Reminder to self: ML-estimated Young's modulus of H9C2N6 = 29 GPa.
In what follows, the ML-estimated Young's modulus of Li12Al3Ge4 is taken as 91 GPa.
"the zirconium yttrium oxide Zr0.83Y0.17O1.926","ML-estimated Young's modulus","220 GPa"
Thanks — so the iron arsenide Fe5As3 has an ML-estimated Young's modulus of 120 GPa, right?